Calculated results with some random noise added

Compound & Space group & Case & Functional & Remark & Result \\
\hline
h-BN & P63/mmc & oxygen replacing a nitrogen atom & approximate HSE06 & - & ε(+1/0) − E_V 4.94 eV \\
low quartz (SiO2) & - & 1NN complex of substitutional S on the O site with the K interstitial & approximate HSE06 & S_O–K_i(+2) is lower with its parts further apart; S_O–K_i(+1) is lower with its parts further apart & +2/+1 ionization level above the VBM 0.3 eV \\
c-Si & - & first-neighbour pair formed by one Al atom in place of a host Si atom and a single Ni interstitial & approximate HSE06 & - & E(0/-1) − E_VBM 0.23 eV \\
monoclinic HfO2 & - & Si_Hf-N_i pair & approximate HSE06 & - & ε(+5/+3) − E_V 0.32 eV \\
4H-SiC & - & Mg_Si-C_i pair & approximate HSE06 & Mg_Si–C_i can rearrange into a lower defect & (0/-1) level measured from the valence band maximum 2.26 eV \\
hexagonal GeO2 & - & yttrium substituting for germanium & approximate HSE06 & Y_Ge can rearrange into a lower defect; the host may rearrange around Y_Ge(+1); the host may rearrange around Y_Ge(+2); a lower state of Y_Ge(+2) may be missing & +2/+1 thermodynamic level (from VBM) 0.64 eV \\
wurtzite GaN & P63mc & As on N's site next to Li on Ga's site & approximate HSE06 & As_N–Li_Ga(+2) can rearrange into a lower defect; As_N–Li_Ga(+2) has rearranged away from the named sites; As_N–Li_Ga can rearrange into a lower defect & (+2/+1) level measured from the valence band maximum 0.47 eV \\